Estimates, from a fitted model

Columns: ML-estimated bandgap [electron volts]; ML-estimated heat conductivity [W/m·K]
LiPrO₂: 4.83 2.4
Pb₀.₇Bi₀.₃PS₃: 2.04 0.75
Ca₄Al₀.₂Gd₀.₈B₃O₁₀: 6.12 2.2
Hg₂V₂Mo₃O₁₅: 2.49 1.3
Y(SbS₂)₂: 1.46 1.1
Cs2KVCl6: 2.55 0.78
AgIn₂PSe₂: 1.16 1.3
Rb₂MoO₀.₅Cl₅.₅: 1.36 0.65
Pb0.81Ge0.19S: 1.38 0.61
Mg₃PtO₄F₂: 3.02 5.8
CuPbSe₂O₇: 2.75 1.5
Cu₁.₈₀₄₈K₀.₁₁₅₂O₀.₉₉N₀.₀₉: 1.98 1.7
orthorhombic Mg₃Sb₄S₉ [Pna2₁]: 1.95 1.3
Ba₂LaAlTe₅: 1.53 0.55
Mo₄.₂₅Te₁₂.₇₅O₄₇: 3.00 3.9
ZnO₀.₉₄S₀.₀₆: 3.13 16
Ta₆Ni₃O₁₁: 0.38 3.6
AgBi₂S₃Br: 1.07 0.41
Cs₂Se₆Sn₂Zn: 2.03 0.57
hexagonal VY₃GaS₇ [P6₃]: 1.57 1.2
K₄SnPb₂.₈Ba₀.₂Br₁₂: 2.57 0.30
Cs₂Mg₃Te₄: 3.22 0.8
BaSrGe₂PdS₆O: 2.24 0.9
SnF3: 4.49 1.8